# Predictions of a model fitted to DFT

## Ca(111) on C54-structured TiSi2(010)
ML-r²SCAN+rVV10 results
remark: this method failed a lab check
work of separation: 2.03 J/m²

## a-Al13Sn10.9Ta8.1Ba3.2O64.8
ML-r²SCAN with HSE06's shift results
remark: a learned potential made the glass; this method failed a lab check
predicted Tauc gap: 4.28 eV